Estimates, from a fitted model

Columns: ML-estimated atomic volume [Å³/atom]; ML-estimated bulk modulus [GPa]; ML-estimated Debye temperature [kelvins]
Fdd2 Ca3Ge4 = 24.0, 53, 320
SbMoOH9 = 11.30, 12, 220
B4O9Cl3N5P3 = 14.82, 20, 350
Li2ErPt = 17.55, 67, 220
P2_1/c Na2H4RhS5ClF2 = 16.30, 22, 250
Bi4PH8I3O3 = 20.1, 18, 150
Nd2GeC2S9 = 22.8, 32, 240
LuInNi intermetallic = 19.25, 100, 240
Ba3InO4Cl = 20.3, 65, 260
Nb4TlCl11 = 22.9, 32, 210
KAgC2S2O2 = 18.85, 17, 200
PrBiTe (praseodymium bismuth telluride) = 30.9, 61, 190
ordered Cs0.5Rb0.5Br = 40.7, 14, 140
Te0.95Se0.05 = 33.5, 20, 150
Sr2Cd2As3 (strontium cadmium arsenide) = 26.3, 49, 240
Na2CoH4S2O10 = 10.31, 43, 430